# Output of a DFT surrogate for materials that may not exist (not simulated directly)

Within ML-r²SCAN, a-Ni-B-Co-Ta (17 at.% B, 16 at.% Co and 14 at.% Ta, balance Ni) (remark: a learned potential made the glass) is found to have a formation energy of -0.11 eV/atom.

melt-quenched amorphous Se-Sb-As (13 at.% Sb and 8 at.% As, balance Se) was studied in ML-r2SCAN+rVV10 (remark: a learned potential made the glass), where its formation energy equals 0.00 eV/atom.

amorphous Ga12Ge5Te83 was studied in ML-r2SCAN+rVV10 (remark: a learned potential made the glass), where its formation energy equals -0.01 eV/atom.

melt-quenched amorphous Te-Ge-As (22 at.% Ge and 16 at.% As, balance Te) was studied in ML-r2SCAN+rVV10 (remark: a learned potential made the glass), where its formation energy equals 0.08 eV/atom.

melt-quenched amorphous hafnium zirconium tantalum silicon oxide (Hf0.57Zr0.3Ta0.08Si0.05O2.04) was studied in ML-r2SCAN+rVV10 (remark: a learned potential made the glass), where its formation energy equals -3.61 eV/atom.

Within ML-r2SCAN+rVV10, amorphous La52Si26B16Zr6 oxide (remark: a learned potential made the glass) is found to have a formation energy of -3.44 eV/atom.

Within ML-r2SCAN+rVV10, melt-quenched amorphous Te-Se-Ag (42 at.% Se and 9 at.% Ag, balance Te) (remark: a learned potential made the glass) is found to have a formation energy of 0.08 eV/atom.

Within ML-r²SCAN, amorphous Fe85Nb15 (remark: a learned potential made the glass) is found to have a formation energy of 0.15 eV/atom.

Within ML-r2SCAN+rVV10, melt-quenched amorphous Te-Ge-Se (22 at.% Ge and 14 at.% Se, balance Te) (remark: a learned potential made the glass) is found to have a formation energy of 0.03 eV/atom.

Within ML-r²SCAN, amorphous Co74Ti12P14 (remark: a learned potential made the glass) is found to have a formation energy of -0.17 eV/atom.

Within ML-r2SCAN+rVV10, amorphous In20Sb15As18Se47 (remark: a learned potential made the glass) is found to have a formation energy of -0.28 eV/atom.

melt-quenched amorphous hafnium magnesium zirconium oxide (Hf0.61Mg0.24Zr0.15O1.76) was studied in ML-r2SCAN+rVV10 (remark: a learned potential made the glass), where its formation energy equals -3.58 eV/atom.

Within ML-r2SCAN+rVV10, melt-quenched amorphous hafnium aluminum boron oxide (Hf0.48Al0.44B0.08O1.74) (remark: a learned potential made the glass) is found to have a formation energy of -3.44 eV/atom.

melt-quenched amorphous Se-Te-K-Si (22 at.% Te, 16 at.% K and 13 at.% Si, balance Se) was studied in ML-r2SCAN+rVV10 (remark: a learned potential made the glass), where its formation energy equals -0.36 eV/atom.

Within ML-r2SCAN+rVV10, melt-quenched amorphous S-Sc-Te-Sb (23 at.% Sc, 20 at.% Te and 7 at.% Sb, balance S) (remark: a learned potential made the glass) is found to have a formation energy of -0.90 eV/atom.

Within ML-r2SCAN+rVV10, amorphous Bi55Cr45 oxide (remark: a learned potential made the glass) is found to have a formation energy of -1.83 eV/atom.